Machine-learning estimates, not calculations

| Compound | Space group | System | Functional | Result |
|---|---|---|---|---|
| wurtzite AlN | - | Fe–vacancy complex (Fe(Al)–V(N)) | ML-predicted HSE | pair binding energy (Fermi energy at the conduction band edge, > 0 is attractive) 1.28 eV |
| GaN | P63mc | S migration by the interstitial mechanism, wurtzite, charge +2 | ML-predicted r²SCAN | migration barrier 1.28 eV |